W15CoRu48 in Fmm2 by ML-r2SCAN meta-GGA => formation enthalpy -0.02 eV/atom